Neural-network predictions for known or invented materials (not first-principles results):

Calculations on GaCu3 [Pm-3m] with ML-r²SCAN yield an electrical resistivity at 300 K of 5 uOhm cm.
Calculations on In6Ti2O13(01-12) surface [R-3] with ML-r²SCAN yield an ionisation energy of 6.3 eV.
Calculations on hexagonal TaS2(0001)/tetragonal KN3(001) with ML-r2SCAN+rVV10 (remark: this method failed a lab check) yield an interface separation energy of 0.3 J m-2.
Calculations on antisite O on the N sublattice (O(N)) in Ba4V3Ni2N3O9 [P-1] (in the growth that favours it most) with ML-r2SCAN with HSE06 band edges (remark: further charges may be stable) yield a formation energy ΔE_f with the Fermi level at the center of the bandgap of 0.2 eV.
Calculations on amorphous Ta0.94Y0.06OxNy (N/(N+O) = 0.35) with an ML model of a learned potential yield a mass density of 6.1 g/cm³.
With ML-r²SCAN, we obtain for ZnSe(001) contacted by AuCu3 an interfacial energy of 1.0 J m-2.
With ML-r²SCAN, we obtain for Na2La2ZrV3O12 [C2] a ΔE_f of -3.0 eV per atom.
Calculations on Rb migration by the interstitial mechanism in RbLaZrO4 [P-421m] (charge: 1, path: the easiest) with ML-r2SCAN on a learned potential's paths yield an E_m of 0.3 eV.
Calculations on Al(NH3)2I3 [C2/m] (temperature: 300) with ML-r²SCAN yield a r2SCAN-BTE orientationally averaged lattice thermal conductivity at 300 K in the isotopically pure limit of 1.6 W/m·K.
With ML-HSE, we obtain for an Ag vacancy (VAg) in Ag2ZnGeSeS3 [Cm] (remark: further charges may be stable) a transition level ε(0/-) measured from the VBM of 0.1 eV.
With ML-r²SCAN, we obtain for CsNi3O6 [Pnnm] a shear modulus of 30 GPa.
Calculations on monoclinic In6S7(001)/orthorhombic BiInO3(010) with ML-r2SCAN+rVV10 (remark: this method failed a lab check) yield an interface separation energy of 0.9 J m-2.